ML-HSE06 gives N on S's site in Cu2GeS3 (Cc) (remark: further charges may be stable) a (0/1-) thermodynamic transition level above the valence band edge of 0.04 eV.
ML-r2SCAN with HSE06's shift gives amorphous 87SiO2·13WO3 (remark: a learned potential made the glass; this method failed a lab check) a predicted optical gap E_opt from Tauc extrapolation of 5.03 eV.